MgZnCoF6 (P-31c), (10-10) surface by ML-r2SCAN+U → filled surface-state level above Ev 0.368 eV
tetragonal Th2As2Te (103) (I4/mmm, no. 139) by ML-DFT (r2SCAN) → filled surface-state level above Ev 0.194 eV
monoclinic CaCuSbSe3 (010) (P2_1/m, no. 11) by ML-DFT (r2SCAN) → filled surface-state level above Ev 0.288 eV
triclinic potassium lithium hafnium oxide (KLi3HfO4) (P-1, no. 2), (114) face by ML-DFT (r2SCAN) → filled surface-state level above Ev 0.433 eV
triclinic tin titanium oxide (SnTi3O8) (P-1, no. 2), (212) face by ML-DFT (r2SCAN) → filled surface-state level above Ev 0.218 eV
monoclinic Ca2Mn2As2O (20-3) (C2/m, no. 12) by ML-DFT (r2SCAN) → filled surface-state level above Ev 0.221 eV
monoclinic tantalum niobium oxide (TaNbO5) (Cc, no. 9), (010) face by ML-DFT (r2SCAN) → filled surface-state level above Ev 0.58 eV
Ga4TiO8 (C2/m), (001) surface by ML-DFT (r2SCAN) → filled surface-state level above Ev 1.40 eV
orthorhombic Pb2SiO5 (010) (Fddd, no. 70) by ML-r2SCAN+U → filled surface-state level above Ev 0.249 eV
orthorhombic RaAu2SiS4 (010) (I222, no. 23) by ML-r2SCAN+rVV10 → filled surface-state level above Ev 0.173 eV
orthorhombic calcium titanium oxide (Ca2TiO4) (Pnma, no. 62), (110) face by ML-DFT (r2SCAN) → filled surface-state level above Ev 1.56 eV
Rb3NaP2O6F2 (P-3m1), (10-10) surface by ML-DFT (r2SCAN) → filled surface-state level above Ev 0.146 eV
tetragonal niobium bismuth oxide (NbBiO4) (I4_1md, no. 109), (100) face by ML-DFT (r2SCAN) → filled surface-state level above Ev 0.178 eV
Al5C3N (P63/mmc), (0001) surface by ML-DFT (r2SCAN) → filled surface-state level above Ev 0.133 eV
monoclinic barium tantalum oxide (Ba2Ta2O7) (C2/m, no. 12), (40-1) face by ML-DFT (r2SCAN) → filled surface-state level above Ev 0.403 eV
monoclinic RuAsS (001) (P2_1/c, no. 14) by ML-DFT (r2SCAN) → filled surface-state level above Ev 0.430 eV
orthorhombic lithium scandium oxide (LiScO2) (Cmce, no. 64), (010) face by ML-DFT (r2SCAN) → filled surface-state level above Ev 0.208 eV
tetragonal Cu2MgSiS4 (101) (I-42m, no. 121) by ML-r2SCAN+rVV10 → filled surface-state level above Ev 0.206 eV
Cs2B2O(AsO4)2 (P-1), (001) surface by ML-DFT (r2SCAN) → filled surface-state level above Ev 0.262 eV
cubic AlF3 (100) by ML-DFT (r2SCAN) → filled surface-state level above Ev 1.91 eV
LiY2SbO6 (P21/c), (10-1) surface by ML-DFT (r2SCAN) → filled surface-state level above Ev 0.426 eV
tetragonal YOF (101) (P4/nmm, no. 129) by ML-DFT (r2SCAN) → filled surface-state level above Ev 0.169 eV
orthorhombic BaB4S7 (100) (Pmn2_1, no. 31) by ML-DFT (r2SCAN) → filled surface-state level above Ev 0.425 eV
rhombohedral magnesium vanadium sulfide (MgVS2) (R-3m, no. 166), (10-110) face by ML-r2SCAN+U → filled surface-state level above Ev 0.147 eV
SbCoSeO6 (P-31c), (0001) surface by ML-r2SCAN+U → filled surface-state level above Ev 0.446 eV
monoclinic C8H9NO3 (100) (P2_1, no. 4) by ML-DFT (r2SCAN) → filled surface-state level above Ev 0.176 eV
Ba3Ge2S7 (I4/mmm), (100) surface by ML-r2SCAN+rVV10 → filled surface-state level above Ev 0.420 eV
Ba2ZnSi2O7 (P-421m), (100) surface by ML-DFT (r2SCAN) → filled surface-state level above Ev 0.63 eV
monoclinic RaCrCo2TeO10 (001) (Pm, no. 6) by ML-r2SCAN+U → filled surface-state level above Ev 0.199 eV
monoclinic SbAsS4 (010) (P2_1/m, no. 11) by ML-r2SCAN+rVV10 → filled surface-state level above Ev 0.156 eV
triclinic barium strontium calcium telluride (BaSrCa4Te6) (P1, no. 1), (010) face by ML-DFT (r2SCAN) → filled surface-state level above Ev 0.249 eV
triclinic NbSeS2 (011) (P-1, no. 2) by ML-r2SCAN+rVV10 → filled surface-state level above Ev 0.175 eV